Surrogate-model predictions

TiO2 (space group I41/amd), interstitially diffusing Bi in the +1 charge state, anatase by estimated r2SCAN -> migration barrier 1.11 eV